Surrogate-model predictions

h-BN, single O atom replacing N next to Y on the B sublattice; ML-HSE06; binding energy with the Fermi level at the conduction band's bottom: 3.22 eV
4H-SiC (P63mc), first-neighbour pair formed by P at a site normally held by C and a vacancy on the C sublattice; ML-estimated HSE06; stabilization energy of the pair in P_C(+1) + v_C(-2) → P_C–v_C(-1): 1.9 eV
corundum (Al2O3), complex of Nb on the Al site and a Zr atom occupying an Al site; ML-predicted HSE06 (remark: shallow levels aren't counted); transition level above valence band (-2/-3): 7.99 eV
β-Si3N4, complex of a gallium atom occupying a nitrogen site and yttrium on the silicon site; surrogate HSE06 (remark: shallow levels aren't counted); +3/+1 level relative to the VBM: 1.17 eV